Surrogate-model predictions

Compound, Theory, Remark, Work of separation per unit area [J/m2]
film of Fe(100) on NdSe2(100), ML-predicted r2SCAN+rVV10, this method failed a lab check: work of separation, 1.89
I4/mmm In(110) on Pm-3m Ca3BiN(100), ML-predicted r2SCAN+rVV10, this method failed a lab check: work of separation, 1.32